Estimates from a network trained on simulations for real and hypothetical materials (not calculations):

Formula, Space group, Theory, AU
BaGa4As2O12, I4/m, ML-r²SCAN, 2.82